Surrogate-model predictions

When a Te–F defect pair (Te_C–F_i) in C [Fd-3m] is calculated with estimated HSE06, the binding energy E_b (positive means attraction) for Fermi level in the middle of the gap is 2.61 eV.
We ran ML-HSE06 on a Li–Lu defect pair (Li_Si–Lu_Si) in β-Si3N4 (remark: shallow levels aren't counted) and found that its (3-/4-) level relative to the valence band maximum is 3.5 eV.
We ran surrogate HSE06 on a Li–Cu defect pair (Li_Mg–Cu_i) in magnesium oxide MgO and found that its binding energy E_b (positive means attraction) for neutral pair from neutral constituents is 6.57 eV.
When a F–Se defect pair (F_O–Se_O) in θ-Al2O3 is calculated with surrogate HSE06, the binding energy E_b (positive means attraction) for F_O (q = +1) + Se_O (q = +2) -> (F_O-Se_O) (q = +3) is -0.66 eV.
When a C–La defect pair (C_O–La_Hf) in zircon-type HfSiO4 is calculated with ML-estimated HSE06, the binding energy E_b (positive means attraction) for C_O (q = 0) + La_Hf (q = -1) -> (C_O-La_Hf) (q = -1) is 0.27 eV.
When a Cu–Hf defect pair (Cu_Y–Hf_Y) in cubic Y2O3 [Ia-3] is calculated with ML-HSE06, the binding energy E_b (positive means attraction) for Fermi level at the conduction band minimum is 0.2 eV.
We ran estimated HSE06 on an As–Ge defect pair (As_O–Ge_Hf) in hafnium zirconium oxide HfZrO4 [Pc] (an ordered alloy) and found that its binding energy E_b (positive means attraction) for neutral pair from neutral constituents is 1.36 eV.
We ran ML-estimated HSE06 on Sr on Si's site next to interstitial Cr in Si2N2O [Cmc21] and found that its binding energy E_b (positive means attraction) for neutral pair from neutral constituents is 4.53 eV.